ML-r²SCAN predicts that Zr5ZnFe3Co (space group I4/mcm) has a predicted energy gap of 0.00 eV.
ML-r2SCAN with HSE06 band edges gives NbPt2/ZnO(0001) (remark: this method failed a lab check) an n-type Schottky barrier height of -0.67 eV.
ML-r2SCAN+rVV10 predicts that NaMnBiTe3 (space group R3) has an isotopically pure average lattice thermal conductivity at 300 K (r2SCAN, BTE) of 0.69 W/m·K.
ML-r2SCAN+rVV10 gives BeRuI6 (space group P1) (remark: without LO-TO splitting) a maximum zone-center phonon frequency (no LO-TO splitting) of 454 cm⁻¹.
ML-r2SCAN+rVV10 gives Bi3Se4(0001) grown on Ti3Ge(110), coincidence cell 4 (remark: this method failed a lab check) an interfacial work of separation of 2.58 J m⁻².
ML-r²SCAN predicts that PbCuAsO4 (space group P-1) has an electronic contribution to the dielectric constant from r2SCAN of 4.25.
ML-r2SCAN+U predicts that Sr16Li7AgO28 (space group P1) has a predicted energy gap of 1.13 eV.
ML-r²SCAN gives CeAuSb2 (space group P4/nmm) a bulk modulus B0 of 70 GPa.
ML-HSE06 predicts that an Ag_Cd center in Ag2CdSiTe4 (space group I-42m) (remark: further charges may be stable) has a transition level ε(-1/0) measured from the VBM of 0.05 eV.
ML-r2SCAN+rVV10 gives W(110) on ZrO2(111) (baddeleyite structure) (remark: this method failed a lab check) an interfacial work of separation of 1.85 J m⁻².
ML-r2SCAN+rVV10 on a learned potential's paths gives interstitial scandium diffusion in ScInS3 (space group I41md) (ion charge: 2, path: the easiest) a migration barrier of 1.49 eV.
ML-r2SCAN+rVV10 with HSE06 band edges gives a PtIn2(111)/Bi2Se3(0001) Schottky contact (remark: this method failed a lab check) an n-type Schottky barrier height of -0.92 eV.